At the ML-r2SCAN+rVV10 with HSE06 band edges level, the interface between CuPd(110) and Bi2O3(010) shows an n-type barrier height of 1.48 eV.
At the ML-r2SCAN+rVV10 with HSE06 band edges level, the interface between TiAl(101) and LaGaO3(100) shows an n-type barrier height of 1.35 eV.
At the ML-r2SCAN+rVV10 with HSE06 band edges level, the interface between Al3Sc(111) and CaF2(110) shows an n-type barrier height of 3.26 eV.
At the ML-r2SCAN+rVV10 with HSE06 band edges level, the interface between CuPd(110) and Na2O(110) shows an n-type barrier height of 1.25 eV.
According to ML-r2SCAN+rVV10 with HSE06 band edges, Rh(001) on SiC(110) (zinc blende structure) has an n-type barrier height of 0.93 eV.
At the ML-r2SCAN+rVV10 with HSE06 band edges level, the interface between Pt3Sn(111) and KMgF3(110) shows an n-type barrier height of 3.93 eV.
At the ML-r2SCAN+rVV10 with HSE06 band edges level, Bi(0001) on ZrO2(111) (baddeleyite structure) shows an n-type barrier height of 1.42 eV.
At the ML-r2SCAN+rVV10 with HSE06 band edges level, Cd(0001) on NaTaO3(010) (orthorhombic perovskite structure) shows an n-type barrier height of 0.46 eV.